Crystal & Symmetry & Method & Result \\
\hline
CoIrTe4 & P2/m, monoclinic & ML-DFT (r2SCAN) & plasma frequency 4.0 eV \\
Ti$_{4}$AgIn & P4/mmm & ML-DFT (r2SCAN) & plasma frequency 3.1 eV \\
La$_{2}$MgPd$_{5}$B$_{2}$ & P4/mbm & ML-DFT (r2SCAN) & plasma frequency 3.5 eV \\
Y$_{2}$InGe$_{2}$ & R32 & ML-DFT (r2SCAN) & plasma frequency 3.0 eV \\
Na$_{2}$ZnCuSb$_{3}$ & P2/m & ML-r2SCAN+rVV10 & plasma frequency 2.0 eV \\
Ti$_{2}$BCo$_{6}$Ni$_{3}$ & R3m & ML-DFT (r2SCAN) & plasma frequency 2.3 eV \\
CuPd$_{5}$S$_{8}$ & F$\bar{4}$3m & ML-r2SCAN+rVV10 & plasma frequency 2.5 eV \\
CaEuIr$_{2}$Pd$_{2}$ & C2/m & ML-DFT (r2SCAN) & plasma frequency 2.7 eV \\
Ac$_{3}$NiS & Pm$\bar{3}$m & ML-DFT (r2SCAN) & plasma frequency 3.3 eV \\
Pt$_{4}$Pd$_{3}$Zn & I4/mmm & ML-DFT (r2SCAN) & plasma frequency 4.6 eV \\
Ni$_{3}$RhSi$_{2}$ & Pmc2$_{1}$ & ML-DFT (r2SCAN) & plasma frequency 2.8 eV \\
FeAl3 & P-3m1 & ML-DFT (r2SCAN) & plasma frequency 2.3 eV \\
Sc$_{3}$TiO & Pm$\bar{3}$m & ML-DFT (r2SCAN) & plasma frequency 2.2 eV \\
Cu$_{4}$Ni$_{3}$Bi$_{8}$O$_{16}$ & F$\bar{4}$3m & ML-r2SCAN+rVV10, from the Fermi surface & mean plasma frequency 0.7 eV \\
BaCoRuSn$_{2}$ & Immm & ML-DFT (r2SCAN) & plasma frequency 2.2 eV \\
PtHgZn & I4mm & ML-r2SCAN+rVV10, from the Fermi surface & mean plasma frequency 7.3 eV \\
Mn$_{2}$Pd$_{8}$Zn & C2/m & ML-DFT (r2SCAN) & plasma frequency 3.1 eV \\
YAu$_{2}$ZnAl & I$\bar{4}$m2 & ML-DFT (r2SCAN) & plasma frequency 6.2 eV \\
Sc$_{2}$CuPt$_{3}$Ag$_{2}$ & P3m1 & ML-DFT (r2SCAN) & plasma frequency 4.5 eV \\
KBaNb2O6 & R3m, rhombohedral & ML-r2SCAN, from the Fermi surface & mean plasma frequency 3.7 eV \\
SrW$_{2}$Al & Pnma & ML-DFT (r2SCAN) & plasma frequency 2.8 eV \\
ordered La$_{2}$Sn$_{0.5}$Ge$_{0.5}$C & P$\bar{6}$m2 & ML-DFT (r2SCAN) & plasma frequency 3.4 eV \\
Ba$_{3}$Cu & Immm & ML-DFT (r2SCAN) & plasma frequency 2.3 eV \\
Zr$_{2}$ScPt$_{9}$ & P4/mmm & ML-DFT (r2SCAN) & plasma frequency 3.2 eV \\
CaRhPd$_{2}$In$_{4}$ & R$\bar{3}$m & ML-DFT (r2SCAN) & plasma frequency 4.9 eV \\
Ba8Sr3Sc9Fe6Cu2 & Cmm2 & ML-DFT (r2SCAN) & plasma frequency 1.4 eV \\
BaFe$_{2}$C$_{2}$ & I4/mmm & ML-DFT (r2SCAN) & plasma frequency 2.1 eV \\
MnCu$_{4}$Pd$_{5}$ & P4/mmm & ML-DFT (r2SCAN) & plasma frequency 5.1 eV \\
Cu2HfRuS5 & P4/m & ML-r2SCAN+rVV10 & plasma frequency 1.1 eV \\
Sr$_{3}$La$_{3}$GaSiIr$_{16}$ & R3m & ML-DFT (r2SCAN) & plasma frequency 2.3 eV \\
Ba$_{4}$Pb$_{3}$BiS$_{12}$ & P2/m & ML-r2SCAN, from the Fermi surface & mean plasma frequency 1.5 eV \\
HfIrCoAu & F$\bar{4}$3m & ML-DFT (r2SCAN) & plasma frequency 3.1 eV \\